# Learned estimates of DFT results for possibly hypothetical materials (not simulated directly)

According to ML-RPBE, the (011) face of MnCo16As4P4 [Amm2, orthorhombic] has an adsorption energy of H by RPBE of -0.52 eV.

At the ML-RPBE level, the (101) face of MgIrGe [Pnma, orthorhombic] shows an adsorption energy of H by RPBE of -0.64 eV.

According to ML-RPBE, the (11-20) face of Sr2Cu2Al [R-3m, rhombohedral] has an adsorption energy of S by RPBE of -2.73 eV.

According to an ML model of the study of adsorption in HSE06+D4 (starting from r²SCAN's structures), the (211) surface of Tl2Zr2O7 [Fd-3m] has an adsorption energy of NH3 by HSE06+D4 of -1.60 eV.

According to ML-r2SCAN, the (100) surface of Mo5Pt3 [Cmmm] has an adsorption energy of OH by r2SCAN of -1.27 eV.

According to an ML model of the study of adsorption in HSE06+D4 (starting from r²SCAN's structures), the (112) surface of CaInSb2 [P4/nmm] has an adsorption energy of CO by HSE06+D4 of -0.48 eV.

According to an ML model of the study of adsorption in HSE06 (starting from r²SCAN's structures), the (0001) face of Hf2Ti4In3H3C5 [R-3m, rhombohedral] has an adsorption energy of S by HSE06 of -0.12 eV.

At the ML model of the study of adsorption in HSE06 (starting from r²SCAN's structures) level, the (101) face of ZrWC2 [Pnma, orthorhombic] shows an adsorption energy of H by HSE06 of -1.11 eV.

At the ML-RPBE level, the (103) face of Sc5MnSiSnPt7 [P4/nmm, tetragonal] shows an adsorption energy of C by RPBE of 2.48 eV.

At the ML model of the study of adsorption in HSE06+D4 (starting from r²SCAN+rVV10's structures) level, the (130) face of Ta3SiN [Cmcm, orthorhombic] shows an adsorption energy of S by HSE06+D4 of -2.56 eV.

At the ML-r2SCAN level, the (010) surface of MgSb2 [P21/c] shows an adsorption energy of H2O by r2SCAN of -0.96 eV.

According to ML-r2SCAN, the (111) face of Pt6AuSn [Fm-3m, cubic] has an adsorption energy of S by r2SCAN of -1.70 eV.